Estimates for ideal, clean interfaces

the tantalum diboride (10-11)/cesium germanium iodide (11-20) interface was studied in ML-r2SCAN+rVV10 (remark: this method failed a lab check: work of separation), where its interface separation energy equals 0.43 J/m².
tantalum monoboride (101) (CrB type) covered by copper(111) was studied in ML-r2SCAN+rVV10 (remark: this method has passed no lab check, and failed one on pairs that react), where its work of interfacial separation per unit area equals 3.3 J/m².
Within ML-r2SCAN+rVV10, tantalum pentoxide (110) (B-type pentoxide type) covered by Al3Sc(111) (remark: this method failed a lab check: a work of adhesion's change between two substrates) is found to have a work of interfacial separation per unit area of 1.35 J/m².
the molybdenum monocarbide (10-10)/titanium disilicide (010) (Cmcm) interface was studied in ML-r2SCAN+rVV10, where its interface separation energy equals 4.25 J/m².